Compound  Symmetry  Case  Method  Remark  Result
CaBAsO5  C2/c  -  ML-r2SCAN meta-GGA  -  electronic permittivity by r2SCAN 3.4
ZnSe2O5  C2/c  -  ML-PBEsol+U  without LO-TO splitting  highest zone-center phonon 870 cm-1
Mg-Zr-Au compound MgZr2Au  P4mm  (101) face  ML-r2SCAN meta-GGA  -  surface energy 1.6 J/m2
beryllium nickel platinum oxide BeNiPtO4  Imma  -  ML-r2SCAN+U  without LO-TO splitting  highest zone-center phonon 766 cm-1